Predictions of a model fitted to DFT for materials that may not exist

Sc-Co-Al-Zn compound Sc2CoAl4Zn2 in #139; ML-DFT-r2SCAN; intrinsic resistivity at 300 K: 18 μΩ-cm
amorphous H-B-N-Al (30 at.% B, 9 at.% N and 6 at.% Al, balance H, density 1.897 g/cm³); ML-r²SCAN+rVV10 (remark: a learned potential made the glass); elastic modulus: 122 GPa
Mn-Fe-Co compound MnFeCo2 in #25, (102) facet; ML-DFT-r2SCAN; electron work function: 4.3 eV
CoAl(110) on Sr-ended SrHfO3(010) (orthorhombic perovskite structure); ML-r²SCAN+rVV10 (remark: this method failed a lab check); work of separation W_sep: 1.0 J/m2
Li-Y-Pt-Sn compound LiYPtSn in #216, lithium diffusion via vacancies, ion charge: 2, path: the easiest; ML-HSE06 on a learned potential's paths; migration energy: 0.9 eV
amorphous Y46Hf27Ta27 oxide; ML-r²SCAN+rVV10 (remark: a learned potential made the glass); per-atom formation energy: -3.6 eV atom⁻¹
YTaRu2 in Fm-3m; ML-DFT-r2SCAN; estimated E_g: 0.0 eV
Ca3Fe3Ge2B in P-62m, (10-10) surface; ML-DFT-r2SCAN; electron work function: 2.7 eV